Properties predicted by machine learning for materials that may not exist

* amorphous As16Sb10Se74: ML-r2SCAN+rVV10 (remark: a learned potential made the glass) density 4.57 g/cm³
* amorphous Ga82Nb8Zr10: ML-r2SCAN meta-GGA (remark: a learned potential made the glass) density 6.63 g/cm³
* amorphous Ni74Ga26 oxide: ML-r2SCAN+rVV10 (remark: a learned potential made the glass) density 5.50 g/cm³
* a-(Ga2O3)0.29(SiO2)0.452(TeO2)0.258: ML-r2SCAN+rVV10 (remark: a learned potential made the glass) density 3.99 g/cm³